# Output of a DFT surrogate for possibly hypothetical materials (not calculations)

ML-r2SCAN meta-GGA predicts that amorphous Si52In48 oxide (remark: a learned potential made the glass) has a static k value of 9.
ML-r2SCAN meta-GGA gives amorphous Ta₀.₅₅Na₀.₂₈Nb₀.₁₇Ox (remark: a learned potential made the glass) a static k value of 17.
ML-r2SCAN meta-GGA gives amorphous In66Sn25Si6P3 oxide (remark: a learned potential made the glass) a static k value of 15.
ML-r2SCAN meta-GGA predicts that amorphous Zn–H (62 at.% Zn and 38 at.% H, density 2.067 g/cm³) (remark: a learned potential made the glass) has a static k value of 15.
ML-r2SCAN meta-GGA predicts that amorphous Sn51S21W15Al13 oxide (remark: a learned potential made the glass) has a static k value of 10.
ML-r2SCAN meta-GGA gives amorphous Sn₀.₄₂Al₀.₃₅Si₀.₂₃Ox (remark: a learned potential made the glass) a static k value of 10.
ML-r2SCAN meta-GGA gives amorphous Si–Te–Se (20 at.% Si, 34 at.% Te and 46 at.% Se) (remark: a learned potential made the glass) a static k value of 11.
ML-r2SCAN meta-GGA predicts that amorphous Ta₀.₆Al₀.₃₅Li₀.₀₅Ox (remark: a learned potential made the glass) has a static k value of 13.
ML-r2SCAN meta-GGA predicts that amorphous Sb74Zr19Si7 oxide (remark: a learned potential made the glass) has a static k value of 15.
ML-r2SCAN meta-GGA gives amorphous Ge31As9S51Se9 (remark: a learned potential made the glass) a static k value of 8.
ML-r2SCAN meta-GGA predicts that amorphous Sn47Zn36Ge17 oxide (remark: a learned potential made the glass) has a static k value of 14.
ML-r2SCAN meta-GGA gives amorphous hafnium silicon aluminum oxynitride (Hf₀.₇₁Si₀.₁₈Al₀.₁₁O₁.₄₁₅N₀.₃₅₄) (remark: a learned potential made the glass) a static k value of 17.